hexagonal Cu$_3$In$_2$CrO$_6$ [P6$_3$/mcm]
functional: ML-HSE06
predicted VBM–CBM gap: 2.42 eV

monoclinic C$_{18}$H$_{18}$O [P2$_1$]
functional: an ML model of an optimally tuned hybrid with spin-orbit coupling
predicted VBM–CBM gap: 5.40 eV